Estimated by a model fitted to DFT

| formula | space group | case | method | remark | result |
|---|---|---|---|---|---|
| orthorhombic Si2N2O | - | complex of F in place of one O atom and a Ge atom occupying a Si site | estimated HSE06 | - | binding energy of the pair in charge state -1 1.57 eV |
| ceria (CeO2) | Fm-3m | O vacancy paired with interstitial Li | estimated HSE06 | - | binding energy in the neutral charge state 0.6 eV |
| CaF2 | Fm-3m | Y on Ca's site next to interstitial vanadium (V, which isn't a vacancy) | ML-HSE06 | - | pairing energy for Fermi energy at mid-gap (isolated defects minus complex) -0.94 eV |
| zinc-blende InP | - | K interstitial in the first coordination shell of the In monovacancy | ML-HSE06 | shallow levels aren't counted | +1/0 thermodynamic level (from VBM) 0.22 eV |
| diamond cubic Si | Fd-3m | Ag_Si-Pd_Si complex | ML-estimated HSE06 | shallow levels aren't counted | ε(+1/0) − E_V 0.32 eV |
| alpha-Al2O3 | R-3c | B on Al's site next to Sn on Al's site | ML-estimated HSE06 | - | complex binding energy for total charge +2 -0.03 eV |
| hexagonal BN | - | Be_B-Mn_B complex | estimated HSE06 | shallow levels aren't counted | ε(0/-1) − E_V 2.52 eV |
| CdTe | - | diffusing Br interstitials carrying total charge +1, zinc-blende | ML-predicted HSE06 | - | long-range migration barrier 0.64 eV |
| LiTaO3 | R3c | As_O + V_O complex in charge state -1, rhombohedral | surrogate HSE06 | - | energy barrier for diffusion (excluding formation) 3.51 eV |
| GaP | - | interstitially diffusing La carrying total charge +3, zinc-blende | ML-estimated r2SCAN | - | activation energy for migration 1.48 eV |
| β-Si3N4 | - | Cr_i(+3) | surrogate r2SCAN | - | long-range migration barrier 0.61 eV |
| rutile TiO2 | P42/mnm | 1NN complex of Zr on the Ti sublattice with Be substituting for Ti | ML-predicted HSE06 | - | binding energy (Fermi level at the host's own trapped hole's level) 0.15 eV |
| alpha-quartz SiO2 | - | F interstitial paired with interstitial Na | ML-HSE06 | - | energy lowering upon pairing, F_i(0) + Na_i(+1) → F_i–Na_i(+1) 0.25 eV |
| BeO | P63mc | Ge atom at an interstitial site in charge state +4, wurtzite | ML-estimated HSE06 | - | migration barrier 2.77 eV |
| zinc-blende GaAs | - | Cr at an interstitial site in the first coordination shell of one Cl atom in an interstitial position | ML-estimated HSE06 | shallow levels aren't counted | +2/+1 ionization level above the VBM 0.17 eV |
| germanium | - | Si on the Ge sublattice and substitutional Pt on the Ge site on neighbouring sites | estimated HSE06 | - | binding energy of the complex formed via Pt_Ge(0) + Si_Ge(0) → Pt_Ge–Si_Ge(0) 0.05 eV |
| HfZrO4 | Pc | migration of interstitial Cu, ordered ferroelectric, charge +1 | ML-predicted r2SCAN | - | migration barrier 1.19 eV |
| zinc-blende ZnS | - | interstitial oxygen beside a hafnium atom occupying a zinc site | estimated HSE06 | shallow levels aren't counted | energy of the -1/-2 transition above the valence band top 3.33 eV |
| cubic In2O3 | - | N on O's site next to interstitial Ni | ML-estimated HSE06 | - | stabilization energy of the pair in N_O(+1) + Ni_i(+2) → N_O–Ni_i(+3) -0.17 eV |
| wurtzite GaN | P63mc | Al on the Ga site paired with Mo on the Ga site | ML-predicted HSE06 | shallow levels aren't counted | +2/+1 ionization level above the VBM 1.52 eV |
| MgO | Fm-3m | single K interstitial adjacent to a single Li atom replacing Mg | ML-estimated HSE06 | - | fixed-charge binding energy (q = 0) 0.8 eV |
| InGaZnO4 | P2/m | strontium atom occupying an indium site paired with interstitial hydrogen, an ordered alloy | ML-predicted HSE06 | shallow levels aren't counted | +1/0 level, VBM-referenced 0.18 eV |
| hexagonal La2O3 | - | 1NN complex of one F atom in an interstitial position with the C-on-La substitution | estimated HSE06 | - | binding energy (positive if they attract) (between neutral defects) 4.62 eV |
| alpha-quartz GeO2 | P3121 | S on O's site next to Zn on Ge's site | estimated HSE06 | shallow levels aren't counted | ε(+1/0) − E_V 2.17 eV |
| monoclinic Ga2O3 | - | single Li interstitial directly beside Zr at a site normally held by Ga | ML-estimated HSE06 | - | binding energy for E_F pinned at the conduction band's bottom -0.39 eV |
| hcp Ru | - | Br substituting Ru and migrating via a Ru vacancy | surrogate r2SCAN | - | rate-limiting migration barrier 1.99 eV |
| SiGe, ordered as zinc blende (the real alloy is random) | - | interstitial Ni beside Sb on the Si site | surrogate HSE06 | - | neutral complex dissociation energy 0 eV |
| monoclinic ZrO2 | - | interstitial Ni atoms [+3] | surrogate HSE06 | - | kinetic barrier to long-range diffusion 3.03 eV |
| SiC | P63mc | Sn migration by the vacancy mechanism, 4H, on C's site, paired with a vacancy of C, charge +1 | ML-predicted HSE06 | - | migration barrier 6.79 eV |
| bulk 2H-MoS2 | - | O_S-Te_S pair | estimated HSE06 | - | complex binding energy, O_S(0) + Te_S(0) → O_S–Te_S(0) 0.15 eV |
| rhombohedral YOF | - | B interstitial in the +1 charge state | surrogate HSE06 | - | long-range migration barrier 0.95 eV |
| zircon, ZrSiO4 | - | Re on interstitial sites [+3] | ML-estimated r2SCAN | - | hopping barrier for long-range diffusion 1.23 eV |